# Values estimated by a neural network (not first-principles results)

ML-DFT (r2SCAN) predicts that tetragonal Rh₄ThB₄ (P4₂/nmc) has a Debye sound velocity vD of 3.50 km s⁻¹.